Machine-learning estimates, not calculations

Within estimated HSE06, the Cl_As-Se_As complex in zinc-blende GaAs is found to have a reaction energy gain for Cl_As(+2) + Se_As(+1) → Cl_As–Se_As(+3) of -0.48 eV.

A nearest-neighbor pair of Si on the Sc site and a Nb atom occupying a Sc site in cubic Sc2O3 (Ia-3) was studied in ML-HSE06, where its complex binding energy for total charge -2 equals 0.33 eV.

Within ML-predicted HSE06, Ga on Al's site next to Y on La's site in rhombohedral LaAlO3 (R-3c) is found to have a pair binding energy for a Fermi level at the conduction band's bottom of 0.01 eV.

A complex of the Ni_Mg substitutional defect and N at a site normally held by O at nearest-neighbour separation in MgO (Fm-3m) was studied in ML-predicted HSE06, where its fixed-charge binding energy (q = -2) equals -0.03 eV.

Within estimated HSE06, substitutional Te on the O sublattice beside B on the Ge site in alpha-quartz GeO2 (P3121) is found to have a complex binding energy for total charge 0 of 2.4 eV.

Within estimated HSE06, a complex of a C_Ge substitution and substitutional Pt on the Ge sublattice in Ge-I (remark: shallow levels aren't counted) is found to have a 0/-1 transition level relative to the CBM (downward) of 0.26 eV.

Within ML-predicted HSE06, the first-neighbour pair formed by an extra N atom between lattice sites and an extra F atom between lattice sites in 4H-SiC (P63mc) (remark: shallow levels aren't counted) is found to have an energy of the +2/+1 transition below the conduction band bottom of 2.29 eV.

A Ga_i interstitial beside a K atom occupying a Ga site in β-Ga2O3 was studied in estimated HSE06, where its equilibrium binding energy at the host's own trapped hole's level equals 0.62 eV.